Estimated by a model fitted to DFT

Calculations on Pd migration by the interstitial mechanism in SnO (P4/nmm) (tetragonal, charge +1) with estimated HSE06 hybrid DFT yield a migration barrier of 0.53 eV.

Calculations on Cu on Hf's site next to Mg on Hf's site in monoclinic HfO2 (P21/c) with estimated HSE06 hybrid DFT (remark: shallow levels aren't counted) yield a charge-state transition level (4-/5-) referenced to the VBM of 3.74 eV.

Calculations on a vacancy–copper defect pair (V_{N}–Cu_{i}) in GaN with surrogate HSE06 hybrid DFT yield an E_bind for neutral pair from neutral constituents (isolated defects minus complex) of 2.31 eV.

Calculations on a fluorine–gallium defect pair (F_{N}–Ga_{B}) in h-BN (#194) with estimated HSE06 hybrid DFT (remark: shallow levels aren't counted) yield a charge-state transition level (0/-) referenced to the VBM of 4.64 eV.

Calculations on a molybdenum–chromium defect pair (Mo_{Ge}–Cr_{i}) in tetragonal GeO2 with estimated HSE06 hybrid DFT yield an E_bind for Mo_{Ge}²⁺ + Cr_{i}²⁺ -> (Mo_{Ge}–Cr_{i})⁴⁺ (isolated defects minus complex) of -1.25 eV.

Calculations on an indium–strontium defect pair (In_{Zr}–Sr_{Zr}) in monoclinic ZrO2 (#14) with ML-estimated HSE06 hybrid DFT (remark: shallow levels aren't counted) yield a charge-state transition level (-/3-) referenced to the VBM of 1.75 eV.

Calculations on beryllium diffusing interstitially in CdTe (2+ charge state) with surrogate HSE06 hybrid DFT yield a migration barrier of 0.73 eV.

Calculations on a hafnium–manganese defect pair (Hf_{Al}–Mn_{i}) in alpha-Al2O3 (#167) with ML-HSE06 hybrid DFT (remark: shallow levels aren't counted) yield a charge-state transition level (0/-) referenced to the VBM of 7.09 eV.

Calculations on titanium-vacancy-assisted migration of titanium-site boron in orthorhombic TiSi2 (#70) (C54) with surrogate r2SCAN meta-GGA yield a migration barrier of 3.25 eV.

With ML-predicted r2SCAN meta-GGA, we obtain for silicon-vacancy-assisted migration of silicon-site nickel in cubic SiC (#216) (3C, neutral charge state) a migration barrier of 4.63 eV.

With ML-predicted HSE06 hybrid DFT, we obtain for a vacancy–lithium defect pair (V_{O}–Li_{i}) in monoclinic ordered Hf0.5Zr0.5O2 (#7) (ordered alloy structure) an E_bind for V_{O}⁻ + Li_{i}⁺ -> (V_{O}–Li_{i})⁰ (isolated defects minus complex) of 0.98 eV.

Calculations on a titanium–tungsten defect pair (Ti_{In}–W_{In}) in CuAu-type In0.5Ga0.5As (ordered alloy structure) with ML-estimated HSE06 hybrid DFT yield an E_bind for Ti_{In}⁺ + W_{In}⁺ -> (Ti_{In}–W_{In})²⁺ (isolated defects minus complex) of -0.2 eV.

Calculations on a molybdenum–nickel defect pair (Mo_{Ga}–Ni_{i}) in β-Ga2O3 with ML-HSE06 hybrid DFT (remark: shallow levels aren't counted) yield a charge-state transition level (2+/+) referenced to the VBM of 2.53 eV.

With ML-HSE06 hybrid DFT, we obtain for a gallium–hydrogen defect pair (Ga_{i}–H_{i}) in GaP an E_bind for neutral pair from neutral constituents (isolated defects minus complex) of 2.8 eV.

Calculations on a zinc–zinc defect pair (Zn_{Al}–Zn_{La}) in rhombohedral LaAlO3 with ML-HSE06 hybrid DFT yield an E_bind for E_F at the CBM (isolated defects minus complex) of -0.23 eV.

Calculations on a selenium–carbon defect pair (Se_{O}–C_{i}) in MgO with ML-HSE06 hybrid DFT yield an E_bind for Se_{O}⁰ + C_{i}⁴⁺ -> (Se_{O}–C_{i})⁴⁺ (isolated defects minus complex) of 0.88 eV.

With ML-estimated HSE06 hybrid DFT, we obtain for a carbon–zinc defect pair (C_{O}–Zn_{Si}) in α-quartz SiO2 (#154) an E_bind for C_{O}⁻ + Zn_{Si}²⁻ -> (C_{O}–Zn_{Si})³⁻ (isolated defects minus complex) of -1.6 eV.

With ML-estimated HSE06 hybrid DFT, we obtain for Li on Zn's site next to interstitial K in InGaZnO4 (P2/m) (an ordered alloy) an E_bind for neutral pair from neutral constituents (isolated defects minus complex) of 3.07 eV.

With estimated HSE06 hybrid DFT, we obtain for a gallium–lithium defect pair (Ga_{P}–Li_{In}) in InP (remark: shallow levels aren't counted) a charge-state transition level (2+/0) referenced to the VBM of 0.72 eV.

Calculations on nitrogen-vacancy-assisted migration of nitrogen-site yttrium in cubic ZrN (#225) (rock-salt) with surrogate r2SCAN meta-GGA yield a migration barrier of 3.75 eV.

Calculations on Al on N's site next to Cd on Al's site in wurtzite AlN (P63mc) with surrogate HSE06 hybrid DFT (remark: shallow levels aren't counted) yield a charge-state transition level (3+/+) referenced to the VBM of 2.61 eV.

Calculations on Cd migration by the interstitial mechanism in Si3N4 (P63/m) (β-phase, charge 0) with surrogate HSE06 hybrid DFT yield a migration barrier of 0.12 eV.

With estimated HSE06 hybrid DFT, we obtain for a zinc–sodium defect pair (Zn_{Si}–Na_{i}) in Si an E_bind for Zn_{Si}²⁻ + Na_{i}⁺ -> (Zn_{Si}–Na_{i})⁻ (isolated defects minus complex) of 1.12 eV.